melt-quenched amorphous Zn₀.₁₆Se₀.₅₈S₀.₂₆
functional: ML-r2SCAN+rVV10
remark: a learned potential made the glass
formation energy E_f: -0.13 eV/atom

Mg₂HgAs₂ [Ibca]
functional: ML-r²SCAN
bulk modulus B: 51.1 GPa

Ca₂CuNiGe₆ [P-3m1]
functional: ML-r²SCAN
modulus of elasticity in shear: 35.3 GPa

C₁₄H₁₈N₂O₅Zn [C2/c]
functional: ML-r2SCAN+rVV10
average electron effective mass: 6.5 mₑ